These notes report only estimates from a machine-learned model of what the named methods would give, not calculations or measurements. Some random noise has been added.

With estimated hybrid DFT (HSE06), the pairing energy (neutral defects, energy released on pairing) for lanthanum at the yttrium position paired with beryllium at the yttrium position in cubic Y₂O₃ (Ia-3) is 0.95 eV.
The predicted binding energy (positive if they attract) (between neutral defects) for the silver–scandium complex (Ag_i–Sc_i) in tetragonal strontium titanium oxide, using estimated hybrid DFT (HSE06), is -0.1 eV.
Method: estimated hybrid DFT (HSE06); property: pairing energy (energy cost of separating the pair) for neutral defects; structure: the Ru–Au complex (Ru(i)–Au(i)) in zinc-blende ZnS (F-43m); value: 1.6 eV.
In the case of the nearest-neighbour configuration of one nitrogen atom adsorbed on the sheet and an extra titanium atom on the monolayer in 1L MoSe$_{2}$, the binding energy (separated minus paired, all defects neutral) from estimated hybrid DFT (HSE06) is 3.08 eV.
The binding energy (> 0 is attractive) for neutral pair from neutral constituents obtained with estimated hybrid DFT (HSE06) for the Liᵢ–Nb_Ce complex in ceria (CeO₂) (Fm-3m) is about 1.7 eV.
The estimated hybrid DFT (HSE06) E_bind (positive if bound) for neutral defects for Se on O's site next to interstitial Zr in wurtzite BeO (P63mc) is about 0.57 eV.
For the binding energy (positive if they attract) (between neutral defects) of the H_O–Va_O center in α-SnO, estimated hybrid DFT (HSE06) yields 0.4 eV.
Density functional theory with estimated hybrid DFT (HSE06) puts the pair binding energy (positive means attraction) for neutral defects for Br on O's site next to Cl on O's site in MgO (Fm-3m) at -0.2 eV.
With exchange and correlation described by estimated hybrid DFT (HSE06), the binding energy (positive if they attract) (between neutral defects) for Se on N's site next to Si on N's site in wurtzite AlN (P63mc) is 4.1 eV.
If you need the binding energy of the complex (isolated defects minus complex) for neutral pair from neutral constituents for S on O's site next to interstitial Pd in alpha-quartz GeO2 (P3121), estimated hybrid DFT (HSE06) gives 0.2 eV.
Our estimated hybrid DFT (HSE06) estimate of the binding energy (positive if they attract) (between neutral defects) for a phosphorus–vacancy defect pair (PB–VB) in hexagonal BN is about 5.6 eV.
The estimated hybrid DFT (HSE06) binding energy for neutral defects (isolated defects minus complex) for interstitial Cr next to interstitial Fe in wurtzite ZnO (P63mc) is 1.4 eV.
Note on Be on B's site next to Ge on B's site in h-BN (P63/mmc): binding energy (positive if they attract) (between neutral defects) with estimated hybrid DFT (HSE06) is 4.6 eV.
We report the estimated hybrid DFT (HSE06) binding energy (positive if they attract) (between neutral defects) for Sc on W's site next to interstitial Au in 2H-WSe2 (P63/mmc) as 1.2 eV.
Entry for the ($\mathrm{Co_{i}}$–$\mathrm{P_{O}}$) defect complex in magnesia: estimated hybrid DFT (HSE06) binding energy (positive if they attract) (between neutral defects) = 5.79 eV.
The E_b (neutral defects, > 0 is attractive) obtained with estimated hybrid DFT (HSE06) for Al on Sn's site next to interstitial B in alpha-SnO (P4/nmm) is -0.48 eV.
